Estimated by a model fitted to DFT

Within ML-predicted r2SCAN, diffusion of the Al_In-Va_In complex in zincblende InP (-3 charge state) is found to have a migration barrier of 2.28 eV.